ML-r²SCAN gives K3Si8Ge6Bi3P6 (Pm-3n) (temperature: 300) an isotopically pure average lattice thermal conductivity at 300 K (r2SCAN, BTE) of 2.38 W/m·K. ML-r²SCAN+rVV10 predicts that cadmium selenite (Pbca) (temperature: 300) has an isotopically pure average lattice thermal conductivity at 300 K (r2SCAN, BTE) of 2.09 W/m·K. ML-r²SCAN+rVV10 gives SnGeSe<sub>2</sub> (Pnma) an isotopically pure average lattice thermal conductivity at 300 K (r2SCAN, BTE) of 1.82 W/m·K. ML-r²SCAN predicts that ZnTiO3 (R-3c) (at 300 K) has a lattice contribution to thermal conductivity in the isotopically pure limit of 4.3 W/m·K. ML-r²SCAN gives Na<sub>2</sub>LuSc<sub>5</sub>Te<sub>10</sub> (C2/m) an isotopically pure average lattice thermal conductivity at 300 K (r2SCAN, BTE) of 1.70 W/m·K. ML-r²SCAN predicts that Li3USn2S6 (Cm) has an isotopically pure average lattice thermal conductivity at 300 K (r2SCAN, BTE) of 1.20 W/m·K. ML-r²SCAN predicts that LiClO4·H2O (C2/c) (at 300 K) has a lattice contribution to thermal conductivity in the isotopically pure limit of 1.51 W/m·K. ML-r²SCAN+rVV10 predicts that RuC4O4F6 (R3c) (at 300 K) has a lattice contribution to thermal conductivity in the isotopically pure limit of 1.10 W/m·K. ML-r²SCAN+rVV10 gives CaMnTe<sub>4</sub>As<sub>4</sub> (C2/c) (T = 300 K) a lattice contribution to thermal conductivity in the isotopically pure limit of 0.76 W/m·K. ML-r²SCAN predicts that K<sub>4</sub>B<sub>3</sub>CO<sub>8</sub> (Pbcn) (T = 300 K) has a lattice contribution to thermal conductivity in the isotopically pure limit of 0.80 W/m·K. ML-r²SCAN gives BAsO<sub>3</sub> (Pnma) (temperature: 300) an isotopically pure average lattice thermal conductivity at 300 K (r2SCAN, BTE) of 2.41 W/m·K. ML-r²SCAN gives Ga<sub>15</sub>AlN<sub>16</sub> (Im-3m) (temperature: 300) an isotopically pure average lattice thermal conductivity at 300 K (r2SCAN, BTE) of 8.8 W/m·K. ML-r²SCAN gives DyGeSbWO9 (P6322) an isotopically pure average lattice thermal conductivity at 300 K (r2SCAN, BTE) of 6.9 W/m·K. ML-r²SCAN predicts that Mg<sub>2</sub>CdBaSe<sub>4</sub> (I-42m) has an isotopically pure average lattice thermal conductivity at 300 K (r2SCAN, BTE) of 2.15 W/m·K. ML-r²SCAN predicts that MgW(PO<sub>4</sub>)<sub>2</sub> (C2/m) (T = 300 K) has a lattice contribution to thermal conductivity in the isotopically pure limit of 8.1 W/m·K. ML-r²SCAN gives SrVTeO6 (No. 163) (at 300 K) a lattice contribution to thermal conductivity in the isotopically pure limit of 4.2 W/m·K.